Neural-network predictions for materials that may not exist:

With ML-r²SCAN+rVV10, we obtain for hexagonal FrCs₂Y₃Se₆ (space group P6₃/mmc) an incompressibility of 39.8 GPa.
With ML-r²SCAN+rVV10, we obtain for a dilute Rh solute in Bi (space group R-3m) a solution energy E_sol (elemental solute reference) of 1.18 eV.
With ML-r2SCAN, we obtain for tetragonal Ca₂Cu₃Ga₄Si (space group P4̄m2) an ω_p of 5.42 eV.
Calculations on the (112̄0) surface plane of rhombohedral La₂CdSi₂S₂ (space group R3̄m) with ML-PBEsol yield a workfunction of 3.52 eV.
Calculations on glassy Hf₀.₃₉Si₀.₃₂B₀.₂₉O₁.₈₅₅ with ML-r²SCAN with HSE06's shift (remark: a learned potential made the glass; this method failed a lab check) yield a predicted Tauc gap of 6.05 eV.
With ML-r²SCAN+rVV10, we obtain for glassy Hf₀.₇₂Lu₀.₁₄Al₀.₁₁La₀.₀₃O₁.₈₆ (remark: a learned potential made the glass) a density (d) of 8.82 g/cm³.
With ML-r2SCAN, we obtain for the (112̄4) surface plane of hexagonal ScTiZn (space group P6₃/mmc) a workfunction of 3.62 eV.
Calculations on glassy Ge₁₉Hf₁₈Se₅₀Te₁₃ with ML-r²SCAN with HSE06's shift (remark: a learned potential made the glass; this method failed a lab check) yield a predicted Tauc gap of 1.47 eV.
Calculations on Cu3Au(111) on LiCl(001) (rock salt structure) with ML-r²SCAN+rVV10 with HSE06 band edges yield an electron Schottky barrier of 4.24 eV.
With ML-r²SCAN+rVV10, we obtain for monoclinic AcAsO₄ (space group P2₁/c) an electron band mass of 0.47 m_e.
With an ML model of a learned potential, we obtain for amorphous Sb92Ti8 oxide a mass per unit volume of 4.37 g/cm³.
With ML-r2SCAN, we obtain for HfSi/N-terminated diamond(111) an interfacial energy γ of 4.11 J m-2.
Calculations on Cs3Al3Si4Te3P3 (space group C2) with ML-r²SCAN+rVV10 yield a κ_L (avg., isotopically pure, 300 K, r2SCAN-BTE) of 1.16 W m⁻¹ K⁻¹.
With ML-HSE06, we obtain for the (101̄) surface plane of triclinic Hf₃Sn₂O₁₀ (space group P1) (from the bulk band edges) a valence band maximum below the vacuum level of 7.60 eV.
With ML-r²SCAN+rVV10 with HSE06 band edges, we obtain for I41/a ZrGeO4(001) on F-43m GaAs(110) a valence band offset (ZrGeO₄ relative to GaAs) of -3.85 eV.
With ML-r²SCAN+rVV10, we obtain for the (101̄2) surface plane of trigonal SrMg₂Sb₂ (space group P3̄m1) (from the bulk band edges) a valence band maximum below the vacuum level of 4.11 eV.